Surrogate-model predictions

crystal & space group & system & method & result \\
\hline
wurtzite GaN & - & Ni_Ga + V_Ga complex, q = -3 & estimated HSE06 & migration enthalpy 2.02 eV \\
cubic Y2O3 & Ia-3 & one Si atom in place of a host Y atom as a nearest neighbour of the Cu-on-Y substitution & ML-predicted HSE06 & binding energy of the -1 complex 1.12 eV \\
wurtzite AlN & - & 1NN complex of a single O atom replacing N with O at a site normally held by N & ML-estimated HSE06 & binding energy (positive if they attract) (between neutral defects) 1.51 eV \\
GaP & F-43m & diffusing Si interstitials in the +2 charge state, zinc-blende & ML-r2SCAN & activation energy for migration 1.18 eV \\